# Estimates from a network trained on simulations for real and hypothetical materials (not first-principles results)

ML-DFT-r2SCAN run on monoclinic LaBO3 [P21/c] finished: formation energy from the elements = -3.33 eV atom⁻¹
ML-DFT-r2SCAN run on MgNiPt [Imma] finished: formation energy from the elements = -0.49 eV atom⁻¹
ML-DFT-r2SCAN run on tetragonal V5In [I4mm] finished: formation energy from the elements = 0.00 eV atom⁻¹
ML-DFT-r2SCAN run on orthorhombic Rh6PtBiAg8O6 [Immm] finished: formation energy from the elements = -0.34 eV atom⁻¹
ML-DFT-r2SCAN run on orthorhombic Co2V4NbTi2B10 [Cmc21] finished: formation energy from the elements = -0.83 eV atom⁻¹
ML-DFT-r2SCAN run on triclinic Sb4Pb3O12 [P-1] finished: formation energy from the elements = -1.40 eV atom⁻¹
ML-DFT-r2SCAN run on Y12Ni6Zn [R-3] finished: formation energy from the elements = -0.24 eV atom⁻¹
ML-DFT-r2SCAN run on orthorhombic LaCo3O6 [Pnma] finished: formation energy from the elements = -1.88 eV atom⁻¹
ML-DFT-r2SCAN run on NaNbTa2B5 [P-3m1] finished: formation energy from the elements = -0.67 eV atom⁻¹
ML-DFT-r2SCAN run on NdAu3Al7 [P-4n2] finished: formation energy from the elements = -0.54 eV atom⁻¹
ML-r2SCAN+rVV10 run on monoclinic VNbCu2Ag2Cs2Te8 [P21] finished: formation energy from the elements = -0.54 eV atom⁻¹
ML-DFT-r2SCAN run on monoclinic Rh2RuCoLa8 [P2/m] finished: formation energy from the elements = -0.35 eV atom⁻¹